The following values are all machine-learning estimates of the named functional's results, rather than calculations or measurements. Some random noise has been added.

Evaluating the segregation energy per dopant atom for an interstitial S atom at the interface of YRh2 on Si(001) (remark: an idealized interface) with ML-predicted r2SCAN gives -1.70 eV.
The ML-predicted r2SCAN prediction for the interfacial segregation energy of a substitutional Be atom at the buried interface of amorphous Ho2Si2O7-covered Si(001) (remark: an idealized interface; a learned potential made the glass) is about -0.9 eV.
The predicted segregation energy (final minus initial energy as the dopant leaves the semiconductor interior for the best interface site) for an interstitial Ti atom at the interface that Si(110) forms with YZn (remark: an idealized interface), using ML-predicted r2SCAN, is about -1.9 eV.
The predicted segregation energy for an interface between Gd3Si5 (AlB2 type with ordered vacancies) and SiGe(110) containing substitutional Bi on the Si site (remark: an idealized interface), using ML-predicted r2SCAN, is -2.2 eV.
ML-predicted r2SCAN puts the bulk-to-interface segregation energy for S occupying one Ge site where Sc (hcp) meets Ge(110) (remark: an idealized interface) at -2.99 eV.
In this work, the interface segregation energy for the V3Pd/SiGe(110) interface with the Cu_i defect (remark: an idealized interface) at the ML-predicted r2SCAN level is -2.1 eV.
With exchange and correlation described by ML-predicted r2SCAN, the segregation energy (negative when the best interface site is more stable than a site inside the semiconductor) for a single Ti interstitial at the boundary between Ge(001) and a film of amorphous Al0.8Y0.2O1.5 (remark: an idealized interface; a learned potential made the glass) is -3.36 eV.
With the ML-predicted r2SCAN functional, the interface segregation energy (referenced to the dopant inside the semiconductor, negative if the best interface site attracts it) for interstitial Li at the ErPt3/SiGe(001) interface (remark: an idealized interface) works out to -0.7 eV.
ML-predicted r2SCAN | a single Ti interstitial at the buried interface of La3In (relaxed from COD 1538828)-covered Si(001) (remark: an idealized interface) | segregation energy (dopant energy at the best interface site minus that inside the semiconductor) | -1.7 eV
Going by ML-predicted r2SCAN, the interfacial segregation energy for B at a site normally held by Si at the boundary between SiGe(001) and a film of Pt (remark: an idealized interface) should be about 0.0 eV.
Turning to the IrGe/SiGe(110) heterointerface hosting a single Hf interstitial (remark: an idealized interface), the ML-predicted r2SCAN interface segregation energy (lowest-energy interface site minus semiconductor bulk site) amounts to about -3.16 eV.
Based on ML-predicted r2SCAN, the segregation energy (final minus initial energy as the dopant leaves the semiconductor interior for the best interface site) for one C atom in place of a host Si atom at the junction of PdSi (MnP type) and Si(110) (remark: an idealized interface) is estimated at -0.54 eV.
The ML-predicted r2SCAN segregation energy (negative when the best interface site is more stable than a site inside the semiconductor) for the N interstitial where Hf (hcp) meets Ge(110) (remark: an idealized interface) is -2.46 eV.
